At the ML-r²SCAN+rVV10 with HSE06 band edges level, the point defect P_Te in hexagonal MoTe₂ (P6̄m2, No. 187) (in the growth that favours it most) (remark: further charges may be stable) shows a defect formation enthalpy with the Fermi energy at midgap of 0.76 eV. According to an ML model of the study of a defect (r²SCAN, against HSE06's band edges), the point defect Mn_Hf in orthorhombic Hf₃O₃N₂ (Cmcm, No. 63) (remark: further charges may be stable) has a ΔEf of the defect at midgap under optimal growth conditions for its formation of 2.14 eV. According to ML-r²SCAN+rVV10 with HSE06 band edges, the point defect P_Fe in tetragonal Fe₂MgAs₂ (P4̄m2, No. 115) (in the growth that favours it most) (remark: further charges may be stable) has a defect formation enthalpy with the Fermi energy at midgap of 1.90 eV. According to ML-r²SCAN with HSE06 band edges, the point defect Zn_Zr in triclinic SrZrP₂O₈ (P1̄, No. 2) (in the growth that favours it most) (remark: further charges may be stable) has a defect formation enthalpy with the Fermi energy at midgap of 0.92 eV. According to ML-r²SCAN with HSE06 band edges, the point defect Se_S in orthorhombic ScAsS₃ (Pnma, No. 62) (in the growth that favours it most) (remark: further charges may be stable) has a defect formation enthalpy with the Fermi energy at midgap of 0.08 eV. According to ML-r²SCAN+rVV10 with HSE06 band edges, Zn vacancy in K2Zn3Hg9S16 (I-42m) (in the growth that favours it most) (remark: further charges may be stable) has a defect formation enthalpy with the Fermi energy at midgap of 1.16 eV. At the ML-r²SCAN with HSE06 band edges level, the point defect Sr_Sc in triclinic GaSc₅S₉ (P1̄, No. 2) (in the growth that favours it most) (remark: further charges may be stable) shows a defect formation enthalpy with the Fermi energy at midgap of 1.26 eV. At the ML-r²SCAN with HSE06 band edges level, La on Ba's site in BaSc2Si3O10 (P21/m) (in the growth that favours it most) (remark: further charges may be stable) shows a defect formation enthalpy with the Fermi energy at midgap of -0.43 eV. According to ML-r²SCAN with HSE06 band edges, the point defect Al_Ga in trigonal RhGaFeCuO₅ (P3m1, No. 156) (in the growth that favours it most) (remark: further charges may be stable) has a defect formation enthalpy with the Fermi energy at midgap of -0.01 eV. According to ML-r²SCAN+rVV10 with HSE06 band edges, Rh on Cu's site in CuSbSe2 (Pnma) (in the growth that favours it most) (remark: further charges may be stable) has a defect formation enthalpy with the Fermi energy at midgap of 1.72 eV. At the ML-r²SCAN with HSE06 band edges level, the point defect v_Ga in orthorhombic VGaO₄ (Cmcm, No. 63) (in the growth that favours it most) (remark: further charges may be stable) shows a defect formation enthalpy with the Fermi energy at midgap of 3.93 eV. According to an ML model of the study of a defect (r²SCAN, against HSE06's band edges), the point defect Oᵢ in rhombohedral NbNaO₃ (R3̄, No. 148) (remark: further charges may be stable) has a ΔEf of the defect at midgap under optimal growth conditions for its formation of 2.20 eV. At the ML-r²SCAN+rVV10 with HSE06 band edges level, In on La's site in Li2LaInSe4 (I-42m) (in the growth that favours it most) (remark: further charges may be stable) shows a defect formation enthalpy with the Fermi energy at midgap of 1.03 eV. At the ML model of the study of a defect (r²SCAN, against HSE06's band edges, with one trapped carrier's self-interaction removed) level, the point defect Sn_P in orthorhombic Mg₂PN₃ (Cmc2₁, No. 36) (remark: further charges may be stable) shows a ΔEf of the defect at midgap under optimal growth conditions for its formation of 2.46 eV. According to an ML model of the study of a defect (r²SCAN, against HSE06's band edges), the point defect Coᵢ in tetragonal AlHg₂AgS₄ (I4̄2m, No. 121) (remark: further charges may be stable) has a ΔEf of the defect at midgap under optimal growth conditions for its formation of 0.85 eV. According to ML-r²SCAN+rVV10 with HSE06 band edges, S vacancy in CaCd3S4 (P-43m) (in the growth that favours it most) (remark: further charges may be stable) has a defect formation enthalpy with the Fermi energy at midgap of 1.43 eV.